Values estimated by a neural network for known or invented materials.

[ML-r2SCAN+rVV10 with HSE06 band edges] WSi2N4 monolayer/Ta2Se (remark: this method failed a lab check): electron Schottky barrier = 0.84 eV
[ML-HSE06] strontium manganese sulfide SrMn2S4 in Fdd2: ΔEf = -1.26 eV atom⁻¹
[ML-r2SCAN+U] hafnium tin oxide Hf10SnO21 in P-1, at T = 300 K: lattice thermal conductivity κl in the absence of isotopic disorder = 3.9 W/m-K
[ML-r2SCAN+rVV10] two-layer Ni2AsTe2 (remark: this method failed a lab check): energy per unit area required to separate the layers = 0.379 J/m^2
[ML-r2SCAN+U] Ba8Gd4MgMn3O18 in P21/c: ΔEf = -3.02 eV atom⁻¹
[ML-r2SCAN+rVV10 with HSE06 band edges] Fm-3m PrH2(110) on Cmce LaOS(201), fit 4 (remark: this method failed a lab check; 4f levels left out): electron Schottky barrier = 0.61 eV
[ML-r2SCAN+rVV10] amorphous Si56B44 oxynitride with 41% N (remark: a learned potential made the glass): modulus of elasticity = 97 GPa
[ML-r2SCAN+U] Tl7TiAc6K9O22 in C2/m: shear elastic modulus = 28.9 GPa
[ML-r²SCAN] AgNiCuLi4Cl9 in P1: static k value = 9.2
[ML-r²SCAN] a-SiO2/a-HfO2 heterostructure with a ternary oxide interlayer of 75 cation% Ge and 25 cation% Bi (remark: a learned potential made the glass; this method failed a lab check; the HfO2 is largely crystalline): ΔVt = -0.357 V
[ML-r2SCAN+rVV10] non-crystalline 64.5SiO2·26.2HfO2·9.3Bi2O3 (remark: a learned potential made the glass): ρ = 4.91 g/cc
[an ML model of the study of a defect (r2SCAN+rVV10, against HSE06's band edges, with one trapped carrier's self-interaction removed)] hafnium tin sulfide HfSn2S6 in P-31m, aluminum on the tin site (Al_Sn) (remark: further charges may be stable): E_form (mid-gap Fermi level, growth conditions favoring the defect) = 0.81 eV
[an ML model of a learned potential] amorphous Si15Sb7Se78: ρ = 3.86 g/cc
[ML-r²SCAN] LaSi2 on BeTe(001): γ_int = -0.48 J/m^2
[ML-r2SCAN+U and HSE06] CoBH6PbC3O6 in Fdd2: static k value = 7.1
[ML-r2SCAN+rVV10] francium strontium arsenide FrSrAs in P4/nmm: effective mass of electrons = 0.212 m0
[ML-r2SCAN+U] lithium chromium osmium oxide Li4CrOsO6 in C2, (30-1) face: ionization potential (IP) = 4.34 eV
[ML-r2SCAN+rVV10 with HSE06 band edges] Ta(110) [Im-3m] contact to As2Se3(010) [P2_1/c] (remark: this method failed a lab check): electron Schottky barrier = 1.29 eV
[ML-r²SCAN] calcium hafnium tin oxide Ca2HfSnO6 in P2_1/c: effective mass of electrons = 0.59 m0
[ML-r2SCAN+rVV10] ordered Na1.5Li0.5AlAgP2 in P-1: mean κ_lat at 300 K with no phonon–isotope scattering (r2SCAN phonon BTE) = 1.06 W/m-K
[ML-HSE06] cobalt technetium oxide CoTc2O8 in P-3m1, (0001) face, from the bulk band edges: ionization potential (IP) = 8.89 eV
[ML-HSE06 on a learned potential's paths] magnesium silicon arsenide (MgSiAs2) in I-42d, magnesium vacancy (Vac_Mg) diffusion, ion charge: 2, path: the easiest: activation energy for migration = 0.53 eV
[ML-r2SCAN+rVV10, quasi-harmonic to first order] copper niobium telluride Cu3NbTe4 in P-43m: mean linear thermal expansion coefficient at 300 K from r2SCAN = 12.3 ppm/°C
[ML-r²SCAN] calcium magnesium vanadium silicide CaMgV6Si3 in F-43m, (211) face: work function = 3.56 eV